Machine-learning estimates, not calculations

Within estimated r2SCAN, the K interstitial carrying total charge +1 in Ge (Fd-3m) (diamond-cubic) is found to have a rate-limiting migration barrier of 1.28 eV. Within ML-r2SCAN, Fe(Si) diffusing via V(Si) in NiSi2 (Fm-3m) (fluorite-type) is found to have a long-range migration barrier of 1.74 eV. Within ML-predicted HSE06, interstitial iron diffusion in ZnO (P63mc) (wurtzite, charge +1) is found to have a migration barrier of 0.48 eV. Within ML-predicted r2SCAN, the interstitial Pt atom carrying total charge +2 in silicon is found to have a migration barrier of 0.77 eV. Migration of interstitial Fe in Si3N4 (P63/m) (β-phase, charge +2) was studied in surrogate r2SCAN, where its energy barrier for diffusion (excluding formation) equals 0.35 eV. Hf interstitial in charge state +2 in TiO2 (rutile) was studied in ML-estimated HSE06, where its activation energy for migration equals 1.83 eV. Pd migration by the interstitial mechanism in La2O3 (P-3m1) (hexagonal, charge +2) was studied in ML-estimated r2SCAN, where its migration barrier equals 1.56 eV. Within ML-predicted r2SCAN, diffusing Hf interstitials with charge +4 in YOF (rhombohedral) is found to have a kinetic barrier to long-range diffusion of 2.14 eV.